Estimates for ideal, clean interfaces

Compound  Theory  Remark  Result
tetragonal Sn (100)/rhombohedral Zr3O (10-11) junction  estimated r2SCAN+rVV10  -  separation work 2.55 J m⁻²
inverse perovskite Ti3AlN (110)/B2 NdZn (110) junction  estimated r2SCAN+rVV10  -  separation work 2.95 J m⁻²
hexagonal TaSi2 (10-11)/high-temperature hexagonal BaAl2O4 (0001) junction  estimated r2SCAN+rVV10  this method failed a lab check: work of separation  separation work 1.29 J m⁻²
hexagonal NiSb (0001)/face-centered cubic Rh (100) junction  estimated r2SCAN+rVV10  -  separation work 4.22 J m⁻²
hexagonal NbB2 (0001)/Fe2P-type Pd2Si (10-10) junction  estimated r2SCAN+rVV10  -  separation work 4.4 J m⁻²
tetragonal Ta2Ni (101)/monoclinic Ni3Sn4 (001) junction  estimated r2SCAN+rVV10  -  separation work 3.5 J m⁻²
monoclinic Cu6Sn5 (100)/rhombohedral HgIn (01-12) junction  estimated r2SCAN+rVV10  -  separation work 1.37 J m⁻²
P-62m Pt2Ge(11-21) on I4/mcm Ta5Si3(101)  estimated r2SCAN+rVV10  -  separation work 4.3 J m⁻²
tetragonal PbTiO3 (100)/tetragonal ThOS (001) junction  estimated r2SCAN+rVV10  -  separation work 1.04 J m⁻²
hexagonal Hf2S (0001)/orthorhombic PdSe2 (001) junction  estimated r2SCAN+rVV10  this method failed a lab check: work of separation  separation work 3.37 J m⁻²
cubic MgPd (110)/orthorhombic Cr3C2 (101) junction  estimated r2SCAN+rVV10  -  separation work 2.96 J m⁻²
Ag (111)/anti-anatase-structured Mo2N (100)  estimated r2SCAN+rVV10  this method has passed no lab check, and failed one on pairs that react  ideal work of separation (W_sep) 2.25 J m⁻²
hexagonal Ti2AlC (0001)/cubic NiAl (110) junction  estimated r2SCAN+rVV10  -  separation work 4.22 J m⁻²
tetragonal Hf2Si (101)/wurtz-stannite Cu2MgSiSe4 (010) junction  estimated r2SCAN+rVV10  this method failed a lab check: work of separation  separation work 1.94 J m⁻²
tetragonal Co2B (110)/hexagonal Tc (10-10) junction  estimated r2SCAN+rVV10  -  separation work 5.01 J m⁻²
trigonal Ni2In3 (10-10)/tetragonal AcOCl (001) junction  estimated r2SCAN+rVV10  this method failed a lab check: work of separation  separation work 0.36 J m⁻²